Machine-learning estimates, not calculations

ML-predicted HSE06 predicts that a complex of Ag at a Hf site and a Mg_Hf substitution in monoclinic HfO2 has a binding energy for all-neutral constituents of 0.99 eV.

estimated HSE06 gives substitutional Y on the B site with Fe on the B sublattice as its nearest neighbour in zinc-blende BAs a binding energy at E_F = the conduction band's bottom of 0.09 eV.